Estimates, from a fitted model

Columns: ML-estimated formation enthalpy [eV atom⁻¹]; ML-estimated bulk modulus B [GPa]; ML-estimated Debye θ [K]; ML-estimated highest Γ-point phonon frequency [cm⁻¹]; ML-estimated temperature of fusion [K]
Y<sub>2</sub>Cu<sub>2</sub>Bi<sub>6</sub>S<sub>3</sub>O<sub>11</sub> is -1.6 72 262 614 1255
LaF2 is -3.9 80 312 338 1637
Rb<sub>2</sub>PdBr<sub>4</sub>F<sub>2</sub> is -1.5 15.1 140 426 604
Rb<sub>2</sub>Fe<sub>3</sub>Br<sub>8</sub> is -1.2 15.4 143 246 774
Ce<sub>3</sub>Pt (Pm-3m) is -0.66 38.3 141 146 1231
CoK<sub>3</sub> is 0.18 6.9 114 199 516
RbFe<sub>3</sub> is 0.21 39.1 212 307 1094
LaGa3 is -0.59 67 287 211 1394
Bi<sub>0.94</sub>Sb<sub>0.06</sub> is 0.01 34.7 122 109 547
Sr(HO)<sub>2</sub> (P-3m1) is -2.0 31.4 335 3948 1007
Ca<sub>2</sub>V<sub>17</sub> is 0.04 124 358 326 1643
O7Pd16 is -0.31 172 255 492 1345
Na<sub>3</sub>ScO<sub>3</sub> is -2.4 71 513 584 1453
K<sub>3</sub>LiW<sub>2</sub>O<sub>8</sub> is -2.3 29.0 242 964 1069
NaRb2CeBr6 is -2.1 16.2 146 189 930
Co<sub>3</sub>SiAg<sub>8</sub>S<sub>9</sub> is -0.33 55 202 494 1088